Estimates for ideal, clean interfaces

ML-predicted r2SCAN+rVV10 run on Cd(0001) on OsB2(210) (ruthenium diboride structure) (remark: this method has passed no lab check, and failed one on pairs that react) finished: work of separation = 1.87 J/m²